Machine-learning estimates for known or invented materials (not calculations).

ML-PBEsol predicts that the (110) surface of AgZr5 (space group P-1) has a work function Φ of 3.61 eV.

ML-r2SCAN gives Sc₁₆CrAl₄₇ (114) (space group I4/mmm, tetragonal) an E_ads of NH₃ (r2SCAN) of -1.16 eV.

ML-r2SCAN predicts that GaZrV₂N₂ (space group P3m1, trigonal) has a formation energy of -1.17 eV per atom.

ML-r2SCAN gives a solid solution of zinc in silver at a temperature of 400 K a grain boundary segregation free energy of -0.13 eV.

ML-HSEsol predicts that Cu₃NbS₄ (copper niobium sulfide) (space group P4̄3m, cubic) has a static k value of 6.07.

ML-HSE06+SOC predicts that the Ge/Hg₀.₃₁₂₅Zn₀.₆₈₇₅S₀.₃₇₅Se₀.₆₂₅ interface, coherently strained to (001)-oriented Si₀.₂₁₈₇₅Ge₀.₇₈₁₂₅ (remark: this method failed a lab check) has a valence band offset (first layer relative to the second layer) of 1.19 eV.

ML-HSE06+SOC predicts that the In₀.₇₅Ga₀.₂₅As₀.₅₆₂₅P₀.₄₃₇₅/Zn₀.₃₇₅Cd₀.₂₅Mg₀.₃₇₅Se₀.₉₃₇₅Te₀.₀₆₂₅ interface, coherently strained to (001)-oriented GaSb (remark: this method failed a lab check) has a valence band offset (first layer relative to the second layer) of 0.82 eV.

ML-r2SCAN predicts that SrLaHfSbO₇ (space group Imma, orthorhombic) has a shear modulus of elasticity of 96 GPa.